# Properties predicted by machine learning for possibly hypothetical materials

ML-r²SCAN run on orthorhombic Ir6CaMg5 in Cmmm finished: interband ε2 (2 eV) = 9
ML-r²SCAN run on rhombohedral Ru3TiCa5BaSbO18 in R3 finished: magnetisation = 0.00 T